Estimates for ideal, clean interfaces

crystal & functional & remark & result \\
\hline
Zr$_2$InN(0001) [P6$_3$/mmc] grown on Mg$_2$GeO$_4$(111) [Fd-3m] & ML-r²SCAN+rVV10 & this method failed a lab check: work of separation & work of separation per unit area 4.14 J m-2 \\
AcH$_2$(110) [Fm-3m] grown on CdTe(110) [F-43m] & ML-r²SCAN+rVV10 & this method failed a lab check: work of separation & work of separation per unit area 1.01 J m-2 \\
MnIr(110) [P4/mmm] grown on TaRu(101) [P4/mmm] & ML-r²SCAN+rVV10 & - & work of separation per unit area 4.8 J m-2 \\
Si(100) [Fd-3m] grown on CsAuCl$_3$(001) [I4/mmm] & ML-r²SCAN+rVV10 & - & work of separation per unit area 0.44 J m-2 \\
Fm-3m KBr(100) on Pnma Ca2Si(100) & ML-r²SCAN+rVV10 & - & work of separation per unit area 0.57 J m-2 \\
Pm-3m Ni3Si(100) on Pnnm CuSe2(010) & ML-r²SCAN+rVV10 & - & work of separation per unit area 2.57 J m-2 \\
Fd-3m LaMg2(110) on Pbcn V2C(110) & ML-r²SCAN+rVV10 & - & work of separation per unit area 2.91 J m-2 \\
P63/mmc Al5C3N(0001) on R3m GeTe(11-20) & ML-r²SCAN+rVV10 & - & work of separation per unit area 0.5 J m-2 \\
P4/mmm BaNb4O6(100) on Fd-3m ZnGa2O4(100) & ML-r²SCAN+rVV10 & this method failed a lab check: work of separation & work of separation per unit area 2.98 J m-2 \\
MnPd(001) [P4/mmm] grown on MgB$_2$(10-11) [P6/mmm] & ML-r²SCAN+rVV10 & - & work of separation per unit area 3.23 J m-2 \\
BaAg$_2$(112) [Imma] grown on Sn(100) [I4$_1$/amd] & ML-r²SCAN+rVV10 & - & work of separation per unit area 1.31 J m-2 \\
CoSn$_2$(100) [I4/mcm] grown on CrSb(10-10) [P6$_3$/mmc] & ML-r²SCAN+rVV10 & - & work of separation per unit area 1.2 J m-2 \\
P-3m1 SrMg2Sb2(0001) on F-43m GaAs(111)B & ML-r²SCAN+rVV10 & - & work of separation per unit area 1.23 J m-2 \\
ZrMo$_2$(100) [Fd-3m] grown on Th(100) [Fm-3m] & ML-r²SCAN+rVV10 & - & work of separation per unit area 3.38 J m-2 \\
Al(110) [Fm-3m] grown on HfTe$_5$(010) [Cmcm] & ML-r²SCAN+rVV10 & - & work of separation per unit area 0.49 J m-2 \\
CuGaSe$_2$(101) [I-42d] grown on CuInS$_2$(101) [I-42d] & ML-r²SCAN+rVV10 & - & work of separation per unit area 1.11 J m-2 \\
ErMg(110) [Pm-3m] grown on Ge$_2$Sb$_2$Te$_5$(0001) [P-3m1] & ML-r²SCAN+rVV10 & this method failed a lab check: work of separation & work of separation per unit area 2.07 J m-2 \\
Ta$_4$N$_5$(100) [I4/m] grown on Ru$_2$Si(100) [Pnma] & ML-r²SCAN+rVV10 & - & work of separation per unit area 3.83 J m-2 \\
Ti$_2$AlC(0001) [P6$_3$/mmc] grown on NdPt$_2$(110) [Fd-3m] & ML-r²SCAN+rVV10 & - & work of separation per unit area 4.12 J m-2 \\
Ta$_5$Ge$_3$(110) [I4/mcm] grown on TbMg(100) [Pm-3m] & ML-r²SCAN+rVV10 & - & work of separation per unit area 3.26 J m-2 \\
ZrB$_2$(10-11) [P6/mmm] grown on PtTe(0001) [R-3m] & ML-r²SCAN+rVV10 & - & work of separation per unit area 1.34 J m-2 \\
Fm-3m KCl(100) on Fm-3m SrO(100) & ML-r²SCAN+rVV10 & - & work of separation per unit area 0.32 J m-2 \\
Cr$_5$B$_3$(112) [I4/mcm] grown on TiAl(101) [P4/mmm] & ML-r²SCAN+rVV10 & - & work of separation per unit area 4.66 J m-2 \\
TiB$_2$(10-12) [P6/mmm] grown on NiSb(10-11) [P6$_3$/mmc] & ML-r²SCAN+rVV10 & - & work of separation per unit area 3.59 J m-2 \\
VP(10-10) [P6$_3$/mmc] grown on PaAs$_2$(001) [P4/nmm] & ML-r²SCAN+rVV10 & - & work of separation per unit area 1.26 J m-2 \\
Im-3m V(111) on P-3m1 Sc2C(0001) & ML-r²SCAN+rVV10 & - & work of separation per unit area 2.8 J m-2 \\
Pnma BaCeO3(010) on F-43m GaSb(110) & ML-r²SCAN+rVV10 & - & work of separation per unit area 0.64 J m-2 \\
interface between La(001) and zinc blende-type SiC(110) & ML-r²SCAN+rVV10 & this method failed its lab check & interface separation energy 2.79 J m-2 \\
Pn-3m SiC2N4(110) on F-43m InSb(110) & ML-r²SCAN+rVV10 & - & work of separation per unit area 0.38 J m-2 \\
Cmce Ga(100) on P-31m Li2ZrF6(10-10) & ML-r²SCAN+rVV10 & this method failed a lab check: work of separation & work of separation per unit area 0.27 J m-2 \\
TiO(20-1) [C2/m] grown on AuSn(0001) [P6$_3$/mmc] & ML-r²SCAN+rVV10 & - & work of separation per unit area 2.5 J m-2 \\
Im-3m Na(110) on Fm-3m Al(111) & ML-r²SCAN+rVV10 & - & work of separation per unit area 0.88 J m-2 \\